# Approximate values from a learned model for known or invented materials (not simulated directly)

CdCa<sub>3</sub>K<sub>4</sub>Cs<sub>4</sub>Br<sub>16</sub> (space group P2<sub>1</sub>/c)
functional: ML-hybrid DFT (HSE06)
estimated band gap: 4.86 eV

Bi<sub>2</sub>TlAu<sub>2</sub> (space group I4/mmm)
functional: ML-DFT (r2SCAN)
shear modulus: 11.6 GPa

Fr3SAt (space group Cmcm), (111) surface
functional: ML-DFT (r2SCAN)
surface energy: 0.12 J/m2

Ga<sub>3</sub>Rh<sub>4</sub>Ag (space group P4/mmm)
functional: ML-DFT (r2SCAN)
estimated band gap: 0.00 eV

Ni21Zn2Ce6 (space group Fm-3m), Zn and Ni on each other's sites, charge: 0
functional: ML-DFT (r2SCAN)
energy to exchange two nearby atoms: 0.03 eV

NiTe<sub>2</sub>/GaS monolayer contact
functional: ML-r2SCAN+rVV10 with HSE06 band edges
remark: this method failed a lab check
electron barrier: 0.98 eV

glassy lead-selenium-sulfur (28 at.% Pb, 23 at.% Se and 49 at.% S)
functional: ML-r2SCAN+rVV10
remark: a learned potential made the glass
density: 5.06 g/cm³

glassy Ta<sub>14</sub>Sc<sub>9.3</sub>Hf<sub>6.7</sub>W<sub>1.9</sub>O<sub>68.1</sub>
functional: ML-DFT (r2SCAN)
remark: a learned potential made the glass
static dielectric constant: 18.7

VB on CdZnTe2(110)
functional: ML-r2SCAN with HSE06 band edges
remark: this method failed a lab check
electron barrier: 0.37 eV

MgGeP<sub>2</sub>(101) with a SiSe<sub>2</sub>(010) overlayer
functional: ML-r2SCAN+rVV10
remark: this method failed a lab check
work of separation: 0.26 J/m²

Ca2SnGe2 (space group P4/mbm)
functional: ML-PBEsol + SOC
resistivity at 300 K: 36.6 μΩ cm

Ag6CrGeO8 (space group I41/amd), (112) surface
functional: ML-DFT (r2SCAN)
surface energy: 0.58 J/m2

Cu<sub>2</sub>YSi<sub>2</sub> (space group I4/mmm), copper–silicon anti-site defect pair, charge: 0
functional: ML-DFT (r2SCAN)
energy to exchange two nearby atoms: 1.59 eV

Ti<sub>2</sub>O<sub>3</sub>F (space group P-6)
functional: ML-r2SCAN+U
shear modulus: 75 GPa

PtPd<sub>2</sub>Cd<sub>8</sub>Ca<sub>4</sub>O<sub>15</sub> (space group R3m)
functional: ML-hybrid DFT (HSE06)
estimated band gap: 1.47 eV

Pt<sub>3</sub>Mg<sub>2</sub>Zn<sub>3</sub> (space group P6<sub>3</sub>/mcm), (11-22) facet
functional: ML-DFT (r2SCAN)
surface energy: 1.23 J/m2

GaP(100) covered by ScF<sub>3</sub>(110)
functional: ML-r2SCAN+rVV10 with HSE06 band edges
valence offset (film less substrate): -5.83 eV

Ca<sub>2</sub>SrAs<sub>2</sub> (space group P-3m1)
functional: ML-r2SCAN+rVV10
remark: without LO-TO splitting
highest zone-center phonon: 214 cm-1

GeAl2 (space group P6/mmm)
functional: ML-DFT-PBEsol
estimated band gap: 0.00 eV

Sr<sub>2</sub>CaF<sub>6</sub> (space group C2/m)
functional: ML-r2SCAN+U+rVV10
hole mass: 5.4 m_e

1T-TaSe<sub>2</sub>/BiOI monolayer contact
functional: ML-r2SCAN+rVV10 with HSE06 band edges
remark: this method failed a lab check
electron barrier: 0.20 eV

antimony in palladium at 500 K
functional: ML-DFT (r2SCAN)
free energy of segregation to grain boundaries: -0.38 eV

carbon (C) (space group P6<sub>3</sub>/mmc), dilute Y dopant
functional: ML-r2SCAN+rVV10
heat of solution from its element: 6.16 eV

SnV<sub>3</sub>As<sub>2</sub> (space group R-3m)
functional: ML-r2SCAN+rVV10
shear modulus: 61 GPa

Al0.375Ga0.625N/In0.0625Al0.3125Ga0.625N on ZnO(0001)
functional: ML-HSE06 + SOC
remark: this method failed a lab check
electron barrier from the first layer into the second: -0.22 eV

interface between TiN(001) and ThO<sub>2</sub>(110)
functional: ML-r2SCAN+rVV10
remark: this method failed a lab check
work of separation: 1.09 J/m²

amorphous Ta68Co25Si7 oxide
functional: ML-r2SCAN with HSE06's shift
remark: a learned potential made the glass; this method failed a lab check
estimated Tauc gap: 4.54 eV

glassy Al<sub>21.6</sub>Ge<sub>17.7</sub>O<sub>46.8</sub>N<sub>14</sub>
functional: ML-r2SCAN+rVV10
remark: a learned potential made the glass
Young's modulus: 134 GPa

SrSi<sub>6</sub>N<sub>8</sub>(110) covered by LiF(100)
functional: ML-r2SCAN+rVV10 with HSE06 band edges
valence offset (film less substrate): -4.54 eV

Ti3GeO8 (space group P2/m)
functional: ML-DFT (r2SCAN)
bulk modulus: 236 GPa

Co5AlO8 (space group R-3m)
functional: ML-r2SCAN+U
estimated band gap: 1.99 eV

CdZn4Te4Se (space group Imm2), interstitial Si, in the growth that favours it most
functional: ML-r2SCAN+rVV10 with HSE06 band edges
remark: further charges may be stable
formation energy with Fermi level in mid gap: 3.08 eV